# Properties predicted by machine learning for real and hypothetical materials (not first-principles results)

Within ML-r2SCAN, Ba3AlRh2O9 (P-3m1) is found to have a bulk modulus of 164 GPa.

Within ML-HSE06, C4H6K2MoO11 (Cm, monoclinic) is found to have a predicted energy band gap of 4.40 eV.

Within ML-BEEF-vdW, on RPBE's structures, the (111) face of NiMo2Co9 (Cmmm, orthorhombic) is found to have a CO adsorption energy (BEEF-vdW) of -1.86 eV.

Within ML-r2SCAN, the (100) surface of Rh6AgIn5 (Cmmm) is found to have a workfunction of 4.59 eV.

Zn(i) diffusion in defect chalcopyrite zinc aluminum telluride (ion charge: 2, path: the easiest) was studied in ML-HSE06 on a learned potential's paths, where its migration barrier E_m equals 0.77 eV.

Within ML-r²SCAN+rVV10 with HSE06 band edges, Zn on Si's site in SiS2 (P21/c) (in the growth that favours it most) (remark: further charges may be stable) is found to have a ΔH_f (E_F = E_VBM + E_g/2) of 1.50 eV.

Within ML-r²SCAN+rVV10, P3221 SiO2(10-10) on R-3 MnTiO3(01-12) (remark: this method failed a lab check) is found to have a work of separation of 3.41 J/m2.

Within ML-HSE06, LiCu(BrO3)3 (C2/m, monoclinic) is found to have an electronic part of the relative permittivity (ε_el) of 3.18.